Estimates from a network trained on simulations for possibly hypothetical materials (not simulated directly):

Within ML-r2SCAN meta-GGA, PrPt2Si [#62] is found to have an incompressibility of 142 GPa.